Pr3Ir4Ga4 in Immm by ML-DFT (r2SCAN) → enthalpy of formation -0.79 eV/atom
orthorhombic CoGe2(201)/rhombohedral PtCoO2(0001) by ML-r2SCAN+rVV10 (remark: this method failed a lab check) → work of interfacial separation 5.00 J m-2
LaY0.25Lu0.75O3/LaScO3 interface on a (001) PrScO3 substrate by an ML model of a dielectric-dependent hybrid+SOC (remark: this method failed a lab check) → Ev(LaLu0.75Y0.25O3) - Ev(LaScO3) 0.39 eV
Dy11S16 in P21212 by ML-DFT (r2SCAN) → plasma energy 1.38 eV
BaGe2 in Pnma, Sb-on-Ge substitution (SbGe) by ML-r2SCAN with HSE06 band edges (remark: further charges may be stable) → acceptor ionization energy (-1/0) 0.89 eV
V4Rh5Sb5 in I-4 by ML-DFT (r2SCAN) → compression modulus 143 GPa
AgGaSe2 in I-42d, Se self-interstitial (Se_{i}), in the growth environment that most promotes this defect by ML-r2SCAN with HSE06 band edges (remark: further charges may be stable) → defect formation enthalpy with the Fermi energy at midgap 1.62 eV
ZrCuP in P-6m2 by ML-r2SCAN, quasi-harmonic to first order → r²SCAN orientation-averaged coefficient of linear thermal expansion at 300 K 9.7 10⁻⁶/K
AgGa5Se8 in C2 by ML-r2SCAN and r2SCAN+rVV10 → static εr 10.5
ZrSiAs in Pnma by ML-r2SCAN+rVV10 → G-modulus 86 GPa
C12H22N6O10 in P-1 by ML-r2SCAN+rVV10 → estimated Eg 3.85 eV
ScSb5O14 in P-1 by ML-hybrid DFT (HSE06) → estimated Eg 3.01 eV